Estimates for ideal, clean interfaces

Zr<sub>3</sub>Al<sub>3</sub>C<sub>5</sub>(0001) deposited on potassium zinc fluoride (100)
functional: ML-estimated r2SCAN+rVV10
remark: this method failed a lab check: work of separation
work per unit area to separate the interface into two free surfaces: 2.05 J m⁻²

LaCuO<sub>3</sub>(11-20) deposited on copper tantalum sulfide (110)
functional: ML-estimated r2SCAN+rVV10
remark: this method failed a lab check: work of separation
work per unit area to separate the interface into two free surfaces: 1.34 J m⁻²